Crystal; Symmetry; System; Theory; Remark; Result
orthorhombic GaF3; Fmm2; -; ML-r2SCAN shifted to the HSE06 gap; -; direct absorption coefficient at 589 nm 0.0 per μm
triclinic Cs6Al4Bi2Te3Se9; P1; -; ML-r²SCAN; -; mean atomic volume 37.7 Å³ per atom
monoclinic K6Ca3Ce3Te4S8; C2/c; -; ML-r2SCAN+rVV10; -; CB1–CB2 separation 0.01 eV
Hf4ZrAl; C2/m; -; ML-r²SCAN; -; cohesive energy Ec including the spin-orbit interaction 5.65 eV/atom
orthorhombic Cr2ZrO8; Pmn21; -; ML-r²SCAN; -; Frohlich constant for electrons 4.4
cubic Lu2Y2Ge3; I213; -; ML-r²SCAN; -; Im ε_inter at ħω = 2 eV 18.2
tetragonal Rb2BaNp2S7; I4/mmm; -; ML-r2SCAN+rVV10 shifted to the HSE06 gap; -; estimated absorption onset relative to the band gap 0.107 eV
CuPb2SbO8; Cmmm; -; ML-r²SCAN; -; refractive index anisotropy (Δn) 0.453
monoclinic CsCeGeS4; P21; -; ML-r2SCAN+rVV10 and HSE06; -; maximum e31,f 0.252 C m⁻²
trigonal Cr4Ge2O9Cl2; P321; at 300 K; ML-r2SCAN+U; -; percentage contribution of tunneling to thermal conductivity 3.4
trigonal TiSe2 (0001) deposited on orthorhombic PdF4 (100); -; -; ML-r2SCAN+rVV10 with HSE06 band edges; this method failed a lab check; p-SBH 2.09 eV
trigonal Ca2Bi2Se5; P-3m1; La-on-Ca substitution (LaCa); ML-HSE06; further charges may be stable; (0/+) level's depth below the conduction band minimum 0.00 eV